Machine-learning estimates, not calculations

## ZrSi2(010) (Cmcm)/AlGaN2(010) (Pmc21) [wurtzite (10-10)]
surrogate r2SCAN+rVV10 results
remark: this method failed a lab check: work of separation
work of separation: 2.65 J/m²

## WC(10-10) (P-6m2)/CuSe2(001) (Pnnm)
surrogate r2SCAN+rVV10 results
work of separation: 1.53 J/m²

## Fd-3m HfW2(100) on P6/mmm ThNi2(10-11)
surrogate r2SCAN+rVV10 results
work of separation: 4.34 J/m²

## Ag(111) on RuSi(110) (caesium chloride structure)
surrogate r2SCAN+rVV10 results
remark: this method has passed no lab check, and failed one on pairs that react
work of separation: 2.26 J/m²

## Yb(111) (Fm-3m)/Nb3S4(11-20) (P63/m)
surrogate r2SCAN+rVV10 results
work of separation: 1.78 J/m²

## Ac(110) (Fm-3m)/Re(10-11) (P63/mmc)
surrogate r2SCAN+rVV10 results
work of separation: 2.83 J/m²

## Fm-3m Co(100) on P6/mmm HfB2(0001)
surrogate r2SCAN+rVV10 results
work of separation: 5.2 J/m²

## Im-3m Na(110) on Fm-3m HoTe(100)
surrogate r2SCAN+rVV10 results
work of separation: 0.59 J/m²

## Pm-3m TiIr3(110) on Pnma CaSnO3(010)
surrogate r2SCAN+rVV10 results
remark: this method failed a lab check: work of separation
work of separation: 2.91 J/m²

## Ti3B4(001) (Immm)/AgAuF4(110) (I4/mcm)
surrogate r2SCAN+rVV10 results
remark: this method failed a lab check: work of separation
work of separation: 5.33 J/m²

## NdZn(100) (Pm-3m)/Zr3GeO8(001) (I-42m)
surrogate r2SCAN+rVV10 results
remark: this method failed a lab check: work of separation
work of separation: 2.87 J/m²

## InSe(0001) (P-6m2)/BaF2(111) (Fm-3m)
surrogate r2SCAN+rVV10 results
work of separation: 0.22 J/m²